Properties predicted by machine learning (not calculations)

ML-DD-RSH-CAM run on Cu2MgSiSe2S2 (C2), arsenic on the selenium site (As(Se)) (remark: further charges may be stable) finished: (0/-) defect level above the top of the valence band = 1.45 eV
ML-r2SCAN meta-GGA run on Sr28YMg7Ag14 (C2/m) finished: Drude plasma frequency = 1.86 eV
ML-r2SCAN meta-GGA run on BaTiF6 (Pbam) finished: hole mass = 7.8 m0
ML-r2SCAN meta-GGA run on largely disordered PdY on amorphous Al2O3 (remark: a learned potential made the glass) finished: W_sep (unrelaxed) = 3.71 J m⁻²
ML-r²SCAN+rVV10, averaged at 300 K run on ScTaO4 (I41md) finished: average hole effective mass = 2.10 m0
ML-r²SCAN+rVV10 run on Ca2SnSe4 (Imma) finished: E_form = -1.42 eV/atom
ML-r2SCAN meta-GGA run on Ni3NbO6 (120) (P21/c) finished: E_ads(H) from r2SCAN = -1.51 eV
ML-r²SCAN+rVV10 run on Li2BrF (P4/nmm) finished: electron effective mass = 0.47 m0
ML-r²SCAN with HSE06 band edges run on PdO2 (I41/amd), native palladium interstitial (Pd(i)), in the growth that favours it most (remark: further charges may be stable) finished: energy of defect formation with the Fermi level at the gap centre = 1.82 eV
ML-r²SCAN+D3 run on amorphous As54Te38S8 (remark: a learned potential made the glass) finished: estimated Eg excluding tail states = 1.12 eV
ML-r²SCAN+rVV10 run on monolayer MoS2 on IrO2(110) finished: Wad (unrelaxed) = 0.54 J m⁻²
ML-r²SCAN+rVV10 run on amorphous Hf0.58Ta0.42O1.396N0.543 (remark: a learned potential made the glass) finished: Young's modulus = 149 GPa
ML-r2SCAN meta-GGA run on ZnRuSn4 (I4/mcm), neutral tin monovacancy (V(Sn)), Sn-rich finished: ΔEf = 1.00 eV
ML-r²SCAN+rVV10 with HSE06 band edges run on BaWO4(001) (scheelite type) with a Tl(0001) overlayer finished: Schottky barrier to the conduction band = 1.74 eV
ML-r²SCAN+rVV10 run on amorphous 74ZnO-11Ga2O3-10.4SnO2-4.6Al2O3 (mol%) (remark: a learned potential made the glass) finished: mass density = 5.42 g/cm^3
an ML model of a learned potential run on amorphous Ge27Sb41Te19Se13 finished: mass density = 5.58 g/cm^3
ML-r2SCAN meta-GGA run on SiO2/HfO2 (amorphous, oxide dipole layer with Nb/Nd = 50/50) (remark: a learned potential made the glass; this method failed a lab check; the HfO2 is largely crystalline) finished: Vt shift = -0.310 V
ML-r2SCAN meta-GGA run on Dy2Cd7 (10-10) (P-3m1) finished: work function Φ = 3.98 eV
ML-r²SCAN with hybrid band edges run on a-TbO0.91N0.39–AlGaAs2 interface (remark: a learned potential made the glass; this method failed a lab check; 4f levels left out) finished: conduction-edge offset (insulator minus the semiconductor) = 0.59 eV
ML-r²SCAN with HSE06 band edges run on PdGa5 on BeTe(110) (remark: this method failed a lab check) finished: Schottky barrier to the conduction band = 1.70 eV
ML-HSE06 hybrid DFT run on NaCeP2O7 (Pnma) finished: estimated Eg = 4.69 eV
ML-r²SCAN with HSE06's shift run on amorphous As19S81 (remark: a learned potential made the glass; this method failed a lab check) finished: estimated Tauc band gap = 2.27 eV
an ML model of a dielectric-dependent hybrid with spin–orbit coupling run on LaScO3/SrSnO3 on GdScO3(001) (remark: this method failed a lab check) finished: Ev(first layer) - Ev(second layer) = 0.78 eV
ML-r2SCAN meta-GGA run on TiNi2B2 (Cc) finished: bulk elastic modulus = 246 GPa
ML-r2SCAN meta-GGA run on Sc2IrPt (Fm-3m) finished: direction-averaged coefficient of linear thermal expansion (CLTE) at room temperature = 10.5 ppm/°C
ML-HSE06 hybrid DFT run on K2LaYTa4O14 (P21/c) finished: estimated Eg = 4.34 eV
ML-r²SCAN+rVV10 with HSE06 band edges run on Ni3B(001) deposited on YSF(10-10) (remark: this method failed a lab check) finished: Schottky barrier to the conduction band = 1.05 eV
ML-r²SCAN+rVV10 run on Be2HgGe3Se3S5 (P21) finished: E_form = -0.52 eV/atom
ML-r2SCAN meta-GGA run on Hf2ZrTiTe3Se3 (111) (P4mm) finished: surface energy γ = 0.48 J m⁻²
ML-r2SCAN meta-GGA run on La2Au2Sb (P4/mbm) finished: Drude plasma frequency = 3.41 eV
ML-r²SCAN+rVV10 run on amorphous Al72Fe28 oxynitride with 50% N (remark: a learned potential made the glass) finished: mass density = 3.65 g/cm^3
ML-HSE06 hybrid DFT run on RbNaCr4Ga2O16 (P-1) finished: estimated Eg = 3.79 eV